According to ML-r2SCAN meta-GGA, the (31-1) surface of monoclinic Ta2Nb2C3 (C2/m) has a ΔE_ads(HCOO) at the r²SCAN level of -2.66 eV.